Estimated by a model fitted to DFT

| formula | symmetry | system | functional | remark | result |
|---|---|---|---|---|---|
| monoclinic HfO2 | P21/c | Ni_i defect with substitutional In on the Hf site as its nearest neighbour | ML-predicted HSE06 | shallow levels aren't counted | E(-1/-2) − E_VBM 5.4 eV |
| diamond cubic Si | Fd-3m | substitutional indium on the silicon sublattice paired with oxygen replacing a silicon atom | ML-estimated HSE06 | shallow levels aren't counted | transition level above valence band (0/-1) 0.99 eV |
| wurtzite AlN | - | nearest-neighbor pair of Zr in place of one Al atom and substitutional Sn on the Al sublattice | ML-estimated HSE06 | - | binding energy (Fermi level at the conduction band's bottom) 1.03 eV |
| 4H-SiC | - | first-neighbour pair formed by interstitial Cu and the Mg-on-Si substitution | estimated HSE06 | - | binding energy (attraction positive) for Mg_Si(0) + Cu_i(+1) → Mg_Si–Cu_i(+1) 0.92 eV |
| monoclinic ZrO2 | - | Nb_Zr substitution paired with a Ta_Zr substitution | ML-estimated HSE06 | shallow levels aren't counted | thermodynamic 0/-1 level above the valence band 4.74 eV |
| α-Al2O3 | - | single Cr interstitial directly beside C at a site normally held by Al | estimated HSE06 | shallow levels aren't counted | -2/-3 charge-state transition energy above the VBM 6.44 eV |
| HfZrO4 | Pc | C_O-Te_O complex, an ordered alloy | surrogate HSE06 | shallow levels aren't counted | E(0/-2) − E_VBM 3.69 eV |